Compound; Space group; Method; 33 component of the elastic stiffness tensor in Voigt notation [GPa]
Sr2ScPt4Ge3; P-4m2, tetragonal; ML-r2SCAN; 149
ordered AgBiTe1.5Se0.5; C2, monoclinic; ML-r2SCAN+rVV10; 59
Co6Cu5MoO13; Cm; ML-r2SCAN+U; 292
Sc4HfGa5; P4/mmm, tetragonal; ML-r2SCAN; 131